Surrogate-model predictions

Formula; Method; Remark; W_sep [J m⁻²]
P63/mmc Ti2AlC(0001) on Pnma Ir2Si(010); surrogate r2SCAN+rVV10; -; 5.8
orthorhombic AuSn4(010)/cubic BaZrO3(100) stack; surrogate r2SCAN+rVV10; this method failed a lab check: work of separation; 0.6
hexagonal WC(11-20)/orthorhombic NiSi(011) stack; surrogate r2SCAN+rVV10; -; 4.3
I4/mmm TiGa3(001) on I-42d CaGeN2(001); surrogate r2SCAN+rVV10; this method failed a lab check: work of separation; 2.6
Fm-3m Ca(110) on Ia-3 Pr2O3(110); surrogate r2SCAN+rVV10; this method failed a lab check: work of separation; 1.4
hexagonal Re(0001)/rhombohedral NiBr2(0001) stack; surrogate r2SCAN+rVV10; this method failed a lab check: work of separation; 0.5
hexagonal Nb4AlC3(0001)/cementite-type Cr3C(001) stack; surrogate r2SCAN+rVV10; -; 5.4
hexagonal Be(0001)/orthorhombic CoGe2(111) stack; surrogate r2SCAN+rVV10; -; 2.4
cubic HoTe(100)/orthorhombic Sr3P4(100) stack; surrogate r2SCAN+rVV10; this method failed a lab check: work of separation; 1
CrB-type TaB(010)/rock-salt ThP(100) stack; surrogate r2SCAN+rVV10; -; 3
interface between Ir(001) and TiAl-terminated Ti3AlN(001); surrogate r2SCAN+rVV10; this method has passed no lab check, and failed one on pairs that react; 5.6
orthorhombic CrB(021)/orthorhombic Ca2SnO4(010) stack; surrogate r2SCAN+rVV10; this method failed a lab check: work of separation; 3.7